# A fitted model's guesses for real and hypothetical materials

Task: estimate the ML-r2SCAN+rVV10 with HSE06 band edges result for the 1L ZrSe₃/Ag (110) interface (remark: this method failed a lab check).
Answer: electron barrier 0.32 eV

Q: What does ML-r2SCAN+rVV10 with HSE06 band edges give for Ho (101̄0) on In₆WO₁₂ (123̄1̄) (remark: this method failed a lab check; 4f levels left out)?
A: The electron barrier is -0.25 eV.

Q: What does ML-r2SCAN+rVV10 with HSE06 band edges give for Ti (101̄0) on Ge₃N₄ (101̄0) (remark: this method failed a lab check)?
A: The electron barrier is 1.04 eV.

Q: What does ML-r2SCAN+rVV10 give for a Ba₂MgIr(101̄4) slab (space group R3m, No. 160)?
A: The surface energy is 0.42 J/m².

Task: estimate the ML-r2SCAN+rVV10 result for amorphous In₀.₅₂Al₀.₄Zr₀.₀₈Ox (remark: a learned potential made the glass).
Answer: density 5.43 g/cm³

Task: estimate the ML-r2SCAN+rVV10 with HSE06 band edges result for YbIn (110) on CuGaS₂ (101) (remark: this method failed a lab check).
Answer: electron barrier 0.83 eV

Q: What does ML-r2SCAN with HSE06 band edges give for a TaCr₂ contact to AlGaN₂ (101̄0) (remark: this method failed a lab check)?
A: The electron barrier is 1.57 eV.

Q: What does ML-r2SCAN+rVV10 give for CdGe₃Se₇ (space group R3̄, No. 148)?
A: The estimated band gap is 1.30 eV.